These notes report only estimates from a machine-learned model of what the named methods would give, not calculations or measurements. Some random noise has been added.

The capture energy (drop in energy on adding one neutral interstitial to the neutral cluster) for the defect in α-Ge made by adding the Mo_i defect to the vacancy-dopant cluster S4V, according to ML-predicted HSE06 hybrid DFT, is 1.9 eV.
[ML-predicted r2SCAN meta-GGA] The segregation energy per dopant atom for interstitial B at the plane of contact between V2C and Si(100) (remark: an idealized interface) is about -3.6 eV.
The predicted association energy (energy released on pairing) for neutral defects for a Be–H defect pair (Be_Ge–H_i) in zinc-blende SiGe (an ordered alloy), using ML-predicted HSE06 hybrid DFT, is 2.1 eV.
Going by ML-predicted HSE06 hybrid DFT, the E<sub>bind</sub> (neutral defects, > 0 is attractive) for B on Zn's site next to interstitial Nb in cubic ZnSe should be 1.96 eV.
Method: ML-predicted r2SCAN meta-GGA; property: segregation energy (energy change on moving the dopant from inside the semiconductor to its most stable interface site); structure: the Yb3Ge5/Ge(111) heterointerface hosting the Be-on-Ge substitution (remark: an idealized interface); value: about -0.1 eV.
Entry for the Ni(111)-on-LiTaO3(11-20) interface carrying 0.60 ML of O (remark: not checked against measurements): ML-predicted r2SCAN meta-GGA film-substrate work of separation (including relaxation, with the impurity remaining on the surface where it is more stable) = about 0.07 J/m².
For the E_b (positive if bound) for neutral defects of a complex of a chlorine interstitial defect and tellurium on the oxygen site in cassiterite (SnO2), ML-predicted HSE06 hybrid DFT yields 2.89 eV.
With ML-predicted r2SCAN meta-GGA, the relaxed adhesion energy (work per area to split the interface, minimized over which surface keeps the impurity) for a layer of Sb(0001) on a substrate of CoSi2(110) with F at an areal density of 2.5 nm^-2 sandwiched between them (remark: not checked against measurements) is 0.5 J/m².
Q: What is the ML-predicted r2SCAN meta-GGA energy of segregation (dopant at the optimal interface site minus dopant in the semiconductor) for Mg on the Si sublattice at the interface of PtGe2 on Si(100) (remark: an idealized interface)? A: -3.2 eV.
Note on H at an interstitial site attached to a vacancy with two N on neighbouring lattice sites in diamond cubic silicon (Fd-3m): trapping energy (energy released when the neutral cluster binds one more neutral interstitial) with ML-predicted HSE06 hybrid DFT is 2.47 eV.
In the case of the In-on-Te substitution in the first coordination shell of a single Al atom replacing Te in 1L MoTe2 (remark: all defects neutral), the pairwise binding energy from ML-predicted HSE06 hybrid DFT is about 0.7 eV.
For a system consisting of one C atom in place of a host Ge atom at the interface of Pt on Ge(110) (remark: an idealized interface), the ML-predicted r2SCAN meta-GGA segregation energy (best interface site versus semiconductor bulk, negative values favour pile-up) is -0.9 eV.
Modelling a complex of silver replacing silicon and a silicon-site vacancy (AgSi–VSi) in zircon-type ZrSiO$_4$ with ML-predicted HSE06 hybrid DFT, one finds that the binding energy E$_b$ (neutral pair from neutral constituents, positive if bound) is 1.1 eV.
In the case of a single Cu interstitial in the interfacial region of Ta0.8Zr0.2O2.4/SiGe3(001) (remark: an idealized interface; a learned potential made the glass), the segregation energy per dopant atom from ML-predicted r2SCAN meta-GGA is -0.72 eV.
In the ML-predicted r2SCAN meta-GGA description of one S atom in place of a host Si atom at the boundary between SiGe(100) and a film of HfSi (remark: an idealized interface), the dopant segregation energy (best interface site relative to the semiconductor interior, negative if the interface is preferred) is -3.1 eV.
